{"compound": "NbSb2O5", "space_group": "No. 62", "system": "(0 1 0) facet, from the bulk band edges", "method": "ML-r²SCAN+U", "ionization energy [eV]": 4.66}
{"compound": "Mg2PdCu3", "space_group": "R-3m", "system": "(02-21) surface", "method": "ML-r2SCAN meta-GGA", "surface energy γ [J/m²]": 1.43}